A fitted model's guesses for real and hypothetical materials (not calculations):

crystal, method, remark, mean bond length [Å]
amorphous Sb15Ge10S39Te36, ML-r²SCAN+rVV10, a learned potential made the glass, 2.530
amorphous S0.69Sb0.18Si0.13, ML-r²SCAN+rVV10, a learned potential made the glass, 2.300
amorphous Zn0.45Bi0.37Al0.18O1.28, ML-r²SCAN+rVV10, a learned potential made the glass, 2.072
"glassy silicon magnesium barium oxynitride (Mg/(Si+Mg+Ba) = 0.08, Ba/(Si+Mg+Ba) = 0.05, N/(N+O) = 0.45)", ML-r²SCAN+rVV10, a learned potential made the glass, 1.839
amorphous lutetium hafnium oxynitride (Lu0.63Hf0.37O0.674N0.674), ML-r²SCAN+rVV10, a learned potential made the glass, 2.213
amorphous Fe44Co15P28B13, ML-r2SCAN meta-GGA, a learned potential made the glass, 2.420
amorphous Al0.73H0.19N0.08 (density 2.446 g/cm³), ML-r²SCAN+rVV10, a learned potential made the glass, 2.233
amorphous Hf0.96Y0.04Ox, ML-r²SCAN+rVV10, a learned potential made the glass, 2.115